Surrogate-model predictions for known or invented materials (not simulated directly).

Calculations on tetragonal Au$_2$CMo$_4$O$_{27}$Po$_6$ [I4/mmm] with ML-r²SCAN yield a r2SCAN high-frequency relative permittivity of 6.2.
Calculations on Tl2NiO4 [I41/acd] with ML-r²SCAN (remark: without LO-TO splitting) yield an ω$_{max}$(Γ) of 583 1/cm.
Calculations on tetragonal Co$_4$Ti$_3$ [I4/mmm] with ML-GGA-PBEsol yield a bulk resistivity at room temperature of 30 uOhm cm.
With ML-r²SCAN with hybrid band edges, we obtain for a-Sr$_{0.6}$Be$_{0.4}$O/4H-SiC (remark: a learned potential made the glass; this method failed a lab check) a CBO (Sr$_{0.6}$Be$_{0.4}$O$_1$ − 4H-SiC) of 0.0 eV.